Task: estimate the ML-r2SCAN result for the (100) surface of Sr4AgAuO6 in Cmcm.
Answer: predicted surface band gap 1.92 eV